Estimates for ideal, clean interfaces

* film of Sr$_2$Ge(001) on Ba$_2$NF(10$\bar{1}$4): estimated r2SCAN+rVV10 work of separation 0.67 J/m²
* film of Ni$_2$B(110) on Cu(110): estimated r2SCAN+rVV10 work of separation 4.08 J/m²
* film of CeO$_2$(110) on tetragonal BaTiO$_3$(100): estimated r2SCAN+rVV10 work of separation 1.96 J/m²
* film of YP(100) on Ba$_2$SnO$_4$(001): estimated r2SCAN+rVV10 (remark: this method failed a lab check: work of separation) work of separation 1.29 J/m²